Surrogate-model predictions

compound  theory  remark  ideal work of separation [J m-2]
cubic LaSe(100) on a zircon-type HfSiO4(110) substrate  ML-r²SCAN+rVV10  this method failed a lab check: work of separation  0.79
tetragonal InGaSb2(100) [zincblende (110)] on a tetragonal Bi2O2Se(101) substrate  ML-r²SCAN+rVV10  -  0.27
cubic LaRh2(100) on a CsCl-type NdHg(100) substrate  ML-r²SCAN+rVV10  -  3.56
Im-3m Cr(110) on F-43m InAs(110)  ML-r²SCAN+rVV10  this method failed a lab check: work of separation  2.22
Sn(100)/SiC(10−10) (4H structure) interface  ML-r²SCAN+rVV10  this method failed its lab check  2.17
fcc Cu(100) on a tetragonal LiOH(001) substrate  ML-r²SCAN+rVV10  this method failed a lab check: work of separation  0.36
cubic PrB6(111) on a cubic SrS(100) substrate  ML-r²SCAN+rVV10  this method failed a lab check: work of separation  0.53
L12 CuAu3(110) on a zinc-blende BeTe(110) substrate  ML-r²SCAN+rVV10  this method failed a lab check: work of separation  1.23
rhombohedral Ti5Al2C3(0001) on an olivine-type BeAl2O4(101) substrate  ML-r²SCAN+rVV10  this method failed a lab check: work of separation  2.33
fcc Pt(111) on a cubic Cu3TaSe4(110) substrate  ML-r²SCAN+rVV10  this method failed a lab check: work of separation  1.34
B2 HoMg(100) on a bcc Nb(110) substrate  ML-r²SCAN+rVV10  -  2.84
hexagonal Ho(0001) on a trigonal MgI2(0001) substrate  ML-r²SCAN+rVV10  this method failed a lab check: work of separation  0.4
rock-salt GdSb(100) on an orthorhombic LaYO3(100) substrate  ML-r²SCAN+rVV10  this method failed a lab check: work of separation  1.28
fcc Co(100) on an orthorhombic NaAlF4(010) substrate  ML-r²SCAN+rVV10  this method failed a lab check: work of separation  0.2
hexagonal VB2(10-11) on a cubic Ca(111) substrate  ML-r²SCAN+rVV10  -  2.28
Fm-3m CoSi2(111) on Pm-3m TiIr3(111)  ML-r²SCAN+rVV10  -  4.37